Machine-learning estimates, not calculations

{"compound": "Si-I", "system": "pair made of Mn in an interstitial position and Na in an interstitial position (Mn_i–Na_i)", "method": "estimated HSE06", "binding energy (positive if they attract) (Mn_i(0) + Na_i(+1) + e⁻ → Mn_i–Na_i(0)) [eV]": 0.35}